Estimated by a model fitted to DFT

Ta2Ni(211)/hexagonal GaN(10-10) stack by ML-predicted r²SCAN+rVV10 (remark: this method failed a lab check: work of separation) => W_sep 3.51 J m-2
ZrTe(10-11)/Ti3O(10-10) stack by ML-predicted r²SCAN+rVV10 => W_sep 2.67 J m-2
Nb2AlC(0001)/Y4C5(100) stack by ML-predicted r²SCAN+rVV10 => W_sep 2.31 J m-2
Ta2B(001)/SrBi2O4(100) stack by ML-predicted r²SCAN+rVV10 (remark: this method failed a lab check: work of separation) => W_sep 1.25 J m-2